Estimated by a model fitted to DFT

When orthorhombic CuTe (001)/cubic KMgF₃ (100) is calculated with ML-estimated r²SCAN+rVV10 (remark: this method failed a lab check: work of separation), the ideal work of separation is 0.22 J m⁻². When orthorhombic TiSi (110)/orthorhombic Ca₂Si (001) is calculated with ML-estimated r²SCAN+rVV10 (remark: this method failed a lab check: work of separation), the ideal work of separation is 1.94 J m⁻². When cubic BaSnO₃ (110)/rock-salt LiF (100) is calculated with ML-estimated r²SCAN+rVV10, the ideal work of separation is 0.52 J m⁻². We ran ML-estimated r²SCAN+rVV10 on P-3m1 PtSe2(0001) on P-3m1 Hf2N2S(0001) (remark: this method failed a lab check: work of separation) and found that its ideal work of separation is 0.78 J m⁻². When Zr(0001) on TaN-ended TaN(10−11) (tungsten carbide structure) is calculated with ML-estimated r²SCAN+rVV10 (remark: this method has passed no lab check, and failed one on pairs that react), the ideal work of separation is 4.55 J m⁻². We ran ML-estimated r²SCAN+rVV10 on hexagonal Sr (0001)/β-ThCl₄ (100) (remark: this method failed a lab check: work of separation) and found that its ideal work of separation is 0.59 J m⁻². When orthorhombic Ag₂GeS₃ (110)/cubic RbCl (100) is calculated with ML-estimated r²SCAN+rVV10, the ideal work of separation is 0.26 J m⁻². We ran ML-estimated r²SCAN+rVV10 on hexagonal La (0001)/hexagonal BaAgSb (0001) (remark: this method failed a lab check: work of separation) and found that its ideal work of separation is 1.07 J m⁻². We ran ML-estimated r²SCAN+rVV10 on cubic Fe₄N (100)/cubic Si (100) (remark: this method failed a lab check: work of separation) and found that its ideal work of separation is 4.42 J m⁻². We ran ML-estimated r²SCAN+rVV10 on monoclinic Ag₂SiS₃ (001)/tetragonal CaO₂ (001) and found that its ideal work of separation is 0.43 J m⁻². We ran ML-estimated r²SCAN+rVV10 on cubic Sc₃InN (110)/orthorhombic Li₂PdO₂ (001) (remark: this method failed a lab check: work of separation) and found that its ideal work of separation is 2.72 J m⁻². When orthorhombic Cu₂SnTe₃ (010)/orthorhombic Y₃Ge₅ (010) is calculated with ML-estimated r²SCAN+rVV10, the ideal work of separation is 1.05 J m⁻². When MAX-phase Ti₂GaN (0001)/orthorhombic GeSe (100) is calculated with ML-estimated r²SCAN+rVV10 (remark: this method failed a lab check: work of separation), the ideal work of separation is 2.84 J m⁻². When orthorhombic Bi₂TeO₆ (010)/tetragonal TmOI (001) is calculated with ML-estimated r²SCAN+rVV10, the ideal work of separation is 0.36 J m⁻². We ran ML-estimated r²SCAN+rVV10 on orthorhombic W₂C (010)/rutile RuO₂ (110) and found that its ideal work of separation is 3.8 J m⁻². When cubic TiCoSb (110)/tetragonal Bi₂O₂Se (103) is calculated with ML-estimated r²SCAN+rVV10, the ideal work of separation is 1.78 J m⁻². We ran ML-estimated r²SCAN+rVV10 on monoclinic Pt₆Si₅ (001)/tetragonal Sn (100) and found that its ideal work of separation is 1.98 J m⁻². When KMgF₃ (110) (cubic perovskite type) with a Cu (001) overlayer is calculated with ML-estimated r²SCAN+rVV10 (remark: this method failed a lab check: a work of adhesion's change between two substrates), the ideal work of separation is 0.53 J m⁻². When P21/c Pt5Se4(001) on P63/mcm Zr5Al3C(10-10) is calculated with ML-estimated r²SCAN+rVV10, the ideal work of separation is 2.77 J m⁻². When monoclinic Nb₆C₅ (111̄)/cubic LaH₂ (111) is calculated with ML-estimated r²SCAN+rVV10, the ideal work of separation is 2.25 J m⁻². When cubic ScS (100)/rhombohedral KErTe₂ (112̄0) is calculated with ML-estimated r²SCAN+rVV10 (remark: this method failed a lab check: work of separation), the ideal work of separation is 0.6 J m⁻². We ran ML-estimated r²SCAN+rVV10 on cubic CsPbCl₃ (100)/cubic KCl (100) and found that its ideal work of separation is 0.26 J m⁻². We ran ML-estimated r²SCAN+rVV10 on orthorhombic TiGe₂ (111)/orthorhombic NiSi (001) and found that its ideal work of separation is 2.22 J m⁻². We ran ML-estimated r²SCAN+rVV10 on Fm-3m Na2S(111) on P42/mnm MgF2(100) and found that its ideal work of separation is 0.33 J m⁻².